Predictions of a model fitted to DFT:

Co3Mn electrode on a-HfO2
functional: ML-r²SCAN
remark: a learned potential made the glass
unrelaxed work of separation: 2.17 J m⁻²

W3Cd electrode on a-HfO2
functional: ML-r²SCAN
remark: a learned potential made the glass
unrelaxed work of separation: 1.32 J m⁻²

crystalline NbZrC2 electrode on a-Al2O3
functional: ML-r²SCAN
remark: a learned potential made the glass
unrelaxed work of separation: 1.32 J m⁻²

Mg3Mo electrode on a-ZrO2
functional: ML-r²SCAN
remark: a learned potential made the glass
unrelaxed work of separation: 2.02 J m⁻²

IrSi3 on amorphous ZrO2
functional: ML-r²SCAN
remark: a learned potential made the glass
unrelaxed work of separation: 2.18 J m⁻²

crystalline HfAlC2 electrode on a-Al2O3, with 7 interfacial O atoms per nm²
functional: ML-r²SCAN
remark: a learned potential made the glass
unrelaxed work of separation: 1.95 J m⁻²

crystalline PdC on amorphous Al2O3
functional: ML-r²SCAN
remark: a learned potential made the glass
unrelaxed work of separation: 1.30 J m⁻²

W3Ti electrode on a-HfSiO4
functional: ML-r²SCAN
remark: a learned potential made the glass
unrelaxed work of separation: 2.27 J m⁻²

Pb3Ru electrode on a-Al2O3
functional: ML-r²SCAN
remark: a learned potential made the glass
unrelaxed work of separation: 0.22 J m⁻²

largely disordered AlZr electrode on a-Al2O3
functional: ML-r²SCAN
remark: a learned potential made the glass
unrelaxed work of separation: 2.75 J m⁻²

crystalline NbRh electrode on a-Al2O3
functional: ML-r²SCAN
remark: a learned potential made the glass
unrelaxed work of separation: 2.99 J m⁻²

largely disordered AlNi on amorphous Al2O3
functional: ML-r²SCAN
remark: a learned potential made the glass
unrelaxed work of separation: 2.03 J m⁻²

NiSr electrode on a-Al2O3
functional: ML-r²SCAN
remark: a learned potential made the glass
unrelaxed work of separation: 1.98 J m⁻²

Mo3Ta on amorphous Al2O3
functional: ML-r²SCAN
remark: a learned potential made the glass
unrelaxed work of separation: 2.48 J m⁻²

TiCo electrode on a-SiO2
functional: ML-r²SCAN
remark: a learned potential made the glass
unrelaxed work of separation: 2.29 J m⁻²

crystalline BeCr electrode on a-ZrO2, with 7 interfacial O atoms per nm²
functional: ML-r²SCAN
remark: a learned potential made the glass
unrelaxed work of separation: 2.87 J m⁻²